ML estimates for possibly hypothetical materials (not first-principles results).

Calculations on ScYGa4 (Immm) with ML-DFT (r2SCAN) yield a volume of 19.4 Å³ per atom.
With ML-r2SCAN and HSE06, we obtain for Sm2ZnO4 (I4/mmm) a highest polar longitudinal frequency of 681 cm-1.
With ML-DFT (r2SCAN), we obtain for TiTcIrPt (P42/mcm) a net magnetic moment of 0.000 μB per atom.
With ML-DFT (r2SCAN), we obtain for ZnGa4Sb4S (R3m) a hydrostatic bulk modulus of 56 GPa.